{"compound": "HfCoIrAl", "space_group": "#216", "method": "ML-DFT (r2SCAN)", "unscreened plasma frequency [eV]": 3.54}
{"compound": "NbAg7", "space_group": "#12", "method": "ML-DFT (r2SCAN)", "unscreened plasma frequency [eV]": 4.00}
{"compound": "Sc2RbSe4", "space_group": "#227", "method": "ML-DFT (r2SCAN)", "unscreened plasma frequency [eV]": 1.80}
{"compound": "Ca3Np2PuN6", "space_group": "#12", "method": "ML-DFT (r2SCAN)", "unscreened plasma frequency [eV]": 0.67}
{"compound": "Ba2Pt4In3Sb", "space_group": "#115", "method": "ML-DFT (r2SCAN)", "unscreened plasma frequency [eV]": 3.76}
{"compound": "Ca3PtFe3Ge2", "space_group": "#14", "method": "ML-DFT (r2SCAN)", "unscreened plasma frequency [eV]": 1.58}
{"compound": "La2MgRu4Ga3", "space_group": "#115", "method": "ML-DFT (r2SCAN)", "unscreened plasma frequency [eV]": 2.78}
{"compound": "ZrCo6PtRh8", "space_group": "#189", "method": "ML-DFT (r2SCAN)", "unscreened plasma frequency [eV]": 3.89}
{"compound": "SrRhPb", "space_group": "#12", "method": "ML-DFT (r2SCAN)", "unscreened plasma frequency [eV]": 2.99}
{"compound": "Ta2Ni3Pd3", "space_group": "P4mm", "method": "ML-DFT (r2SCAN)", "unscreened plasma frequency [eV]": 3.41}
{"compound": "BaYSn2Sb2", "space_group": "#123", "method": "ML-r2SCAN+rVV10", "unscreened plasma frequency [eV]": 4.86}
{"compound": "Zr3Ru5Si2", "space_group": "#127", "method": "ML-DFT (r2SCAN)", "unscreened plasma frequency [eV]": 1.92}
{"compound": "Ba7Au4P", "space_group": "#8", "method": "ML-DFT (r2SCAN)", "unscreened plasma frequency [eV]": 1.44}
{"compound": "Nb6Al16Ga5Pd4Rh6", "space_group": "#31", "method": "ML-DFT (r2SCAN)", "unscreened plasma frequency [eV]": 2.36}
{"compound": "V4Pt2CuZn", "space_group": "#166", "method": "ML-DFT (r2SCAN)", "unscreened plasma frequency [eV]": 2.94}
{"compound": "Ba21Ti10In6Bi2O6", "space_group": "P-6m2", "method": "ML-DFT (r2SCAN)", "unscreened plasma frequency [eV]": 1.03}
{"compound": "Ba3Sr4La", "space_group": "#71", "method": "ML-DFT (r2SCAN)", "unscreened plasma frequency [eV]": 1.39}
{"compound": "ScMn5Si2Rh3", "space_group": "#164", "method": "ML-DFT (r2SCAN)", "unscreened plasma frequency [eV]": 2.44}
{"compound": "Ti4MoBi2", "space_group": "#140", "method": "ML-DFT (r2SCAN)", "unscreened plasma frequency [eV]": 1.60}
{"compound": "La3Pd2P4", "space_group": "#1", "method": "ML-DFT (r2SCAN)", "unscreened plasma frequency [eV]": 1.81}
{"compound": "TbNiN2", "space_group": "#38", "method": "ML-DFT (r2SCAN)", "unscreened plasma frequency [eV]": 3.00}
{"compound": "SrCu2Al3", "space_group": "#115", "method": "ML-r2SCAN+rVV10", "unscreened plasma frequency [eV]": 5.62}
{"compound": "Fe2TaW3O12", "space_group": "#2", "method": "ML-DFT (r2SCAN)", "unscreened plasma frequency [eV]": 0.93}
{"compound": "Ta2Al5Ga3Ni5Ru3", "space_group": "#215", "method": "ML-DFT (r2SCAN)", "unscreened plasma frequency [eV]": 2.23}